A fitted model's guesses for possibly hypothetical materials (not calculations).

With ML-r²SCAN, we obtain for Y₂MnRh₃As₄ (space group P4̄m2, no. 115) a ΔE_f of -0.94 eV/atom.
Calculations on Co₂Cu₃Be₆ (space group I4/mmm, no. 139) with ML-PBEsol yield a ΔE_f of -0.20 eV/atom.
Calculations on La₂NiZn₅ (space group Cmcm, no. 63) with ML-r²SCAN yield a ΔE_f of -0.32 eV/atom.
Calculations on Zr₁₀BiSb₃ (space group Pm3̄n, no. 223) with ML-r²SCAN yield a ΔE_f of -0.52 eV/atom.
Calculations on SrMn₄ (space group I4/mmm, no. 139) with ML-r²SCAN yield a ΔE_f of 0.11 eV/atom.
Calculations on Ag2YV2Te6 (space group C2/m) with ML-r2SCAN+rVV10 yield a ΔE_f of -0.59 eV/atom.
With ML-r2SCAN+rVV10, we obtain for Rb₂SiMnS₄ (space group Fddd, no. 70) a ΔE_f of -1.26 eV/atom.
Calculations on Sc4RhCu3 (space group Pmmm) with ML-r²SCAN yield a ΔE_f of -0.46 eV/atom.
Calculations on CaAu₅Al₂ (space group Immm, no. 71) with ML-r²SCAN yield a ΔE_f of -0.48 eV/atom.
Calculations on AuIr₂S₄ (space group Fd3̄m, no. 227) with ML-r2SCAN+rVV10 yield a ΔE_f of -0.37 eV/atom.
With ML-r²SCAN, we obtain for Zr₂TiO₆ (space group C2/c, no. 15) a ΔE_f of -3.58 eV/atom.
With ML-r²SCAN, we obtain for Hf3Ni7As4 (space group C2/m) a ΔE_f of -0.68 eV/atom.